Estimates for ideal, clean interfaces

Ru (10-11) on a Ba4Sb2O (101) substrate
functional: ML-estimated r2SCAN+rVV10
remark: this method failed a lab check: work of separation
work of separation: 1.9 J/m²

Au (111) on an Y5Si3 (0001) substrate
functional: ML-estimated r2SCAN+rVV10
work of separation: 3.2 J/m²

NdRhO3 (100) on a cubic GaN (110) substrate
functional: ML-estimated r2SCAN+rVV10
work of separation: 2.4 J/m²

Pbcn Mo2C(010) on Pnma TlAgTe(100)
functional: ML-estimated r2SCAN+rVV10
remark: this method failed a lab check: work of separation
work of separation: 1.8 J/m²

NiSi2 (111) on a Nb3B4 (001) substrate
functional: ML-estimated r2SCAN+rVV10
work of separation: 4 J/m²

Ag (100) on a ScTaO4 (110) substrate
functional: ML-estimated r2SCAN+rVV10
remark: this method failed a lab check: work of separation
work of separation: 0.7 J/m²

P63/mmc La(0001) on P63/mmc Tm(0001)
functional: ML-estimated r2SCAN+rVV10
work of separation: 2.1 J/m²

HoTl (111) on an InSb (111)A substrate
functional: ML-estimated r2SCAN+rVV10
remark: this method failed a lab check: work of separation
work of separation: 1.8 J/m²

ZrPtGe (001) on a Mo (111) substrate
functional: ML-estimated r2SCAN+rVV10
work of separation: 4 J/m²

NiAl (110) on a PdCoO2 (01-15) substrate
functional: ML-estimated r2SCAN+rVV10
work of separation: 2.8 J/m²

hexagonal MoTe2 (0001) on a SrNiF6 (11-20) substrate
functional: ML-estimated r2SCAN+rVV10
work of separation: 0.6 J/m²

CoB (001) on a Hf (10-10) substrate
functional: ML-estimated r2SCAN+rVV10
work of separation: 6.5 J/m²

P63/mmc WB2(10-12) on Pm-3m FeRh(100)
functional: ML-estimated r2SCAN+rVV10
work of separation: 5.1 J/m²

Zr (0001) on a SrPo (100) substrate
functional: ML-estimated r2SCAN+rVV10
remark: this method failed a lab check: work of separation
work of separation: 1.3 J/m²

4H SiC(11-20) on P-1 HfZrO4(001) [baddeleyite (001)]
functional: ML-estimated r2SCAN+rVV10
work of separation: 3.7 J/m²

Fe2B (101) on a NbO (110) substrate
functional: ML-estimated r2SCAN+rVV10
work of separation: 2.3 J/m²

PtSn2 (111) on a HfSi (001) substrate
functional: ML-estimated r2SCAN+rVV10
work of separation: 1.7 J/m²

Fm-3m ThSe(100) on P42/mnm MoO2(001)
functional: ML-estimated r2SCAN+rVV10
work of separation: 2.5 J/m²